O on S's site in RhSnS (P21/c) (in the growth that favours it most) was studied in ML-r²SCAN with HSE06 band edges (remark: further charges may be stable), where its formation energy with Fermi level in mid gap equals 1.85 eV. Pm on Bi's site in Ti2Ni2AlBi (I-42d) (in the growth that favours it most) was studied in ML-r²SCAN with HSE06 band edges (remark: further charges may be stable), where its formation energy with Fermi level in mid gap equals 3.24 eV. Within ML-r²SCAN+rVV10 with HSE06 band edges, Se_{i} in HgZnSe2 (P-4m2, tetragonal) (Δμ at the growth limit of lowest defect ΔHf) (remark: further charges may be stable) is found to have a formation energy with Fermi level in mid gap of 1.53 eV. Within ML-r²SCAN with HSE06 band edges, Li on Sr's site in SrZnAsF (P4/nmm) (in the growth that favours it most) (remark: further charges may be stable) is found to have a formation energy with Fermi level in mid gap of 0.39 eV.